# Neural-network predictions for known or invented materials

[ML-HSE] amorphous As22Sb17Ge7Te40S14 (remark: a learned potential made the glass): predicted gap without tail states = 1.50 eV
[ML-r²SCAN] Tm2GaGe [P21/m]: bulk modulus = 86 GPa